ML-r²SCAN predicts that tetragonal Zr$_{3}$PdZn$_{2}$ [P4/mmm, no. 123] has an estimated band gap of 0.0 eV.
ML-r²SCAN+rVV10 predicts that monoclinic BeAlZnSnO$_{6}$ [C2/m, no. 12] has an estimated band gap of 0.0 eV.